{"formula": "LaInO₃(001) (Pnma)/MgNb₂O₆(010) (Pbcn) heterojunction", "xc": "ML-r2SCAN+rVV10 with HSE06 band edges", "VBO (film − the substrate) [eV]": 0.82}
{"formula": "ZnS(100) (F4̄3m)/GaLuAs₂(112) (P4̄m2) [zincblende (110)] heterojunction", "xc": "ML-r2SCAN+rVV10 with HSE06 band edges", "VBO (film − the substrate) [eV]": -1.39}
{"formula": "BeO(101̄0) (P6₃mc)/HfSe₃(001) (P2₁/m) heterojunction", "xc": "ML-r2SCAN+rVV10 with HSE06 band edges", "VBO (film − the substrate) [eV]": -2.48}
{"formula": "C2/c Y2SiO5(11-1) on P-3m1 ZrS2(0001)", "xc": "ML-r2SCAN+rVV10 with HSE06 band edges", "VBO (film − the substrate) [eV]": -0.74}
{"formula": "ZnSnF₆(011̄2) (R3̄)/BaGe₆N₈(010) (Imm2) heterojunction, fit 2", "xc": "ML-r2SCAN+rVV10 with HSE06 band edges", "VBO (film − the substrate) [eV]": -3.49}
{"formula": "GaSb(111)A (F4̄3m)/Ba₃V₂O₈(0001) (R3̄m) heterojunction, fit 2", "xc": "ML-r2SCAN+rVV10 with HSE06 band edges", "VBO (film − the substrate) [eV]": 4.10}
{"formula": "Ge₄As₂Te₇(0001) (R3̄m)/GeSe(001) (Pnma) heterojunction", "xc": "ML-r2SCAN+rVV10 with HSE06 band edges", "VBO (film − the substrate) [eV]": 0.31}
{"formula": "Pnma Ca2SiO4(100) on Fm-3m HgSe(110)", "xc": "ML-r2SCAN+rVV10 with HSE06 band edges", "VBO (film − the substrate) [eV]": -1.77}
{"formula": "R-3 ZnPdF6(0001) on Pm-3m BaSnO3(100)", "xc": "ML-r2SCAN+rVV10 with HSE06 band edges", "VBO (film − the substrate) [eV]": -2.40}
{"formula": "Cmce KO(110) on P3121 BeF2(10-11)", "xc": "ML-r2SCAN+rVV10 with HSE06 band edges", "VBO (film − the substrate) [eV]": 6.31}
{"formula": "Ca₃SiO(110) (Pnma)/HfO₂(001) (P4₂/nmc) heterojunction, fit 2", "xc": "ML-r2SCAN+rVV10 with HSE06 band edges", "VBO (film − the substrate) [eV]": 5.55}
{"formula": "MgF₂(100) (P4₂/mnm)/SiC(110) (F4̄3m) heterojunction", "xc": "ML-r2SCAN+rVV10 with HSE06 band edges", "VBO (film − the substrate) [eV]": -5.70}
{"formula": "BaZrO₃(100) (Pm3̄m)/Al₂O₃(100) (C2/m) heterojunction", "xc": "ML-r2SCAN+rVV10 with HSE06 band edges", "VBO (film − the substrate) [eV]": 0.07}
{"formula": "CuGaSe₂(110) (I4̄2d)/Bi₄Ge₃O₁₂(100) (I4̄3d) heterojunction", "xc": "ML-r2SCAN+rVV10 with HSE06 band edges", "VBO (film − the substrate) [eV]": 2.26}
{"formula": "AgGaSe₂(101) (I4̄2d)/ZrSiO₄(100) (I4₁/amd) heterojunction", "xc": "ML-r2SCAN+rVV10 with HSE06 band edges", "VBO (film − the substrate) [eV]": 3.54}
{"formula": "CaZn₂P₂(0001) (P3̄m1)/MgCN₂(011̄2) (R3̄m) heterojunction", "xc": "ML-r2SCAN+rVV10 with HSE06 band edges", "VBO (film − the substrate) [eV]": 2.36}